Within ML-r2SCAN, C₄Ga₃Ge₆Nd₅Ti₆ (P3m1) is found to have a resistivity scaling figure of merit ρλ for the best axis of 23.9 ×10⁻¹⁶ Ω m².

GaNb₂Ni₉ (P4/mmm) was studied in ML-r2SCAN, where its resistivity scaling figure of merit ρλ for the best axis equals 16.9 ×10⁻¹⁶ Ω m².

SrLi2Sb2 (I4/mmm) was studied in ML-r²SCAN+rVV10, where its resistivity scaling figure of merit ρλ for the best axis equals 35.8 ×10⁻¹⁶ Ω m².

Within ML-r2SCAN, NiPd₃Sb₄Sr₂ (P-4m2) is found to have a resistivity scaling figure of merit ρλ for the best axis of 13.9 ×10⁻¹⁶ Ω m².